Machine-learning estimates, not calculations

{"compound": "film of W(111) [Im-3m] on trigonal Sc2C(01-11)", "method": "ML-estimated r2SCAN+rVV10", "work of separation (WoS) [J m⁻²]": 3.37}
{"compound": "Pd(111)/Ta2C(01−11)", "method": "ML-estimated r2SCAN+rVV10", "remark": "this method has passed no lab check, and failed one on pairs that react", "interfacial cleavage energy [J m⁻²]": 4.31}
{"compound": "film of tetragonal In(101) on orthorhombic VB(001)", "method": "ML-estimated r2SCAN+rVV10", "work of separation (WoS) [J m⁻²]": 2.45}
{"compound": "film of trigonal PdTe2(0001) on cubic Nb3Au(111)", "method": "ML-estimated r2SCAN+rVV10", "work of separation (WoS) [J m⁻²]": 3.05}
{"compound": "film of rhombohedral NaYS2(0001) on triclinic HfZrO4(101) [baddeleyite (-101)]", "method": "ML-estimated r2SCAN+rVV10", "work of separation (WoS) [J m⁻²]": 0.6}
{"compound": "film of rhombohedral PtTe(0001) on rhombohedral RbYS2(11-20)", "method": "ML-estimated r2SCAN+rVV10", "remark": "this method failed a lab check: work of separation", "work of separation (WoS) [J m⁻²]": 0.42}
{"compound": "film of hexagonal Pt2B(0001) on tetragonal Ba2Nb5O9(001)", "method": "ML-estimated r2SCAN+rVV10", "work of separation (WoS) [J m⁻²]": 2.01}
{"compound": "film of tetragonal Hf5Te4(100) on hexagonal V2AlC(0001)", "method": "ML-estimated r2SCAN+rVV10", "work of separation (WoS) [J m⁻²]": 2.13}
{"compound": "film of hexagonal AuSn(10-10) on orthorhombic BiInO3(100)", "method": "ML-estimated r2SCAN+rVV10", "remark": "this method failed a lab check: work of separation", "work of separation (WoS) [J m⁻²]": 0.96}
{"compound": "I4/mmm Y2BiO2(103) on Cmcm ScSi(010)", "method": "ML-estimated r2SCAN+rVV10", "work of separation (WoS) [J m⁻²]": 1.42}
{"compound": "film of cubic ErSb(100) on cubic CaTe(100)", "method": "ML-estimated r2SCAN+rVV10", "remark": "this method failed a lab check: work of separation", "work of separation (WoS) [J m⁻²]": 1.04}
{"compound": "film of hexagonal NiAs(10-11) on monoclinic BaBiO3(111)", "method": "ML-estimated r2SCAN+rVV10", "remark": "this method failed a lab check: work of separation", "work of separation (WoS) [J m⁻²]": 1.57}
{"compound": "film of hexagonal ThIr5(11-21) on cubic ErMg(111)", "method": "ML-estimated r2SCAN+rVV10", "work of separation (WoS) [J m⁻²]": 4.28}
{"compound": "film of hexagonal NbN(10-11) on cubic PdCu3(110)", "method": "ML-estimated r2SCAN+rVV10", "work of separation (WoS) [J m⁻²]": 3.75}
{"compound": "film of cubic ScAs(100) on cubic Cu3Au(111)", "method": "ML-estimated r2SCAN+rVV10", "work of separation (WoS) [J m⁻²]": 1.69}
{"compound": "P63/mmc V2AlC(0001) on P-421m AgYTe2(001)", "method": "ML-estimated r2SCAN+rVV10", "remark": "this method failed a lab check: work of separation", "work of separation (WoS) [J m⁻²]": 2.05}